Properties predicted by machine learning for real and hypothetical materials (not simulated directly):

We ran ML-HSE06 hybrid DFT on Na2ThF6 (P321) and found that its predicted Eg is 9.25 eV.

We ran ML-DFT (PBEsol) on a (111)-oriented AlIr2Si surface (P4/mmm, tetragonal) and found that its specific surface energy is 1.26 J/m^2.

We ran ML-HSE06 + SOC on a GaSb/Hg0.4375Zn0.5625S0.125Te0.875 heterostructure on a (001) GaSb substrate (remark: this method failed a lab check) and found that its VBO (GaSb relative to Hg0.4375Zn0.5625S0.125Te0.875) is 0.43 eV.

We ran ML-r2SCAN meta-GGA on ZnNiLa (Pnma, orthorhombic) and found that its ħω_p is 3.32 eV.

We ran ML-r2SCAN+rVV10 on SnSe (R3m, rhombohedral) (at 300 kelvin) and found that its isotopically pure lattice thermal conductivity is 2.01 W m⁻¹ K⁻¹.

When a Te vacancy defect in KTe2 (C2/m, monoclinic) is calculated with ML-HSE06 hybrid DFT (remark: further charges may be stable), the (0/-1) level relative to the valence band maximum is 0.67 eV.

We ran ML-PBEsol+U on Sc7GaPt4O20 (P21/c) (remark: without LO-TO splitting) and found that its highest Γ-point phonon frequency is 720 cm^-1.

When P2FN3 (P-42m) is calculated with ML-r2SCAN meta-GGA, the B0 is 105 GPa.

We ran ML-r2SCAN with HSE06 band edges on ScNi2Ga on top of GaN(0001) (remark: this method failed a lab check) and found that its Schottky barrier to the conduction band is 0.92 eV.

When a C substitutional on S in SnCu2BaS4 (P3121, trigonal) is calculated with ML-HSE06 hybrid DFT (remark: further charges may be stable), the (0/-1) level relative to the valence band maximum is 0.93 eV.

When Sr2SmGa3RuSi2O14 (C2) is calculated with ML-HSE06 hybrid DFT (remark: without LO-TO splitting), the highest Γ-point phonon frequency is 994 cm^-1.

When LaAlO3/CaSnO3 on KNbO3(001) is calculated with an ML model of a dielectric-dependent hybrid + SOC (remark: this method failed a lab check), the VBO (LaAlO3 relative to CaSnO3) is 0.84 eV.

When W/Rh site exchange in W2Rh (Fd-3m, cubic) (charge: 0) is calculated with ML-r2SCAN meta-GGA, the E_f (close antisite pair) is 1.25 eV.

When TiB2 on top of Si(111), with W segregation is calculated with ML-r2SCAN meta-GGA, the γ_int is 1.72 J/m^2.

When amorphous Fe34Co55B11 is calculated with ML-r2SCAN meta-GGA (remark: a learned potential made the glass; the modulus is about 15% above a fully relaxed glass's), the tensile modulus is 162 GPa.

When CaSr2Te3As6 (Pbcn, orthorhombic) is calculated with ML-r2SCAN+rVV10, the predicted Eg is 0.41 eV.

We ran ML-HSE06 + SOC on an In0.5625Al0.0625Ga0.375As/In0.625Al0.125Ga0.25As0.0625P0.9375 heterostructure on a (001) InAs substrate (remark: this method failed a lab check) and found that its VBO (In0.5625Al0.0625Ga0.375As relative to In0.625Al0.125Ga0.25As0.0625P0.9375) is 0.23 eV.

We ran ML-r2SCAN meta-GGA on Sr and Zn on each other's sites in Sr3ZnO4 (Cm) (charge: 0) and found that its E_f (close antisite pair) is 1.02 eV.

When amorphous Y16.1B15.7Mg4.8Ti3.6O59.8 is calculated with ML-r2SCAN+rVV10 (remark: a learned potential made the glass), the formation energy per atom (E_form) is -3.27 eV atom⁻¹.

When PtGe2 on Ga2AsP(110) is calculated with ML-r2SCAN meta-GGA, the γ_int is 0.77 J/m^2.

We ran ML-r2SCAN meta-GGA on a (301)-oriented SnNi2La2 surface (P4/mbm, tetragonal) and found that its electron work function is 3.08 eV.

We ran ML-r2SCAN+rVV10 on Y3La3N2Cl12 (I-42d, tetragonal) and found that its hole eff. mass is 9.4 m_0.

We ran ML-r2SCAN meta-GGA on Ag2CrMg8As7PF54 (P1, triclinic) and found that its predicted Eg is 1.21 eV.

When the ZrSiSe–1L-PtTe2 interface is calculated with ML-r2SCAN+rVV10 with HSE06 band edges (remark: this method failed a lab check), the Schottky barrier to the conduction band is 0.92 eV.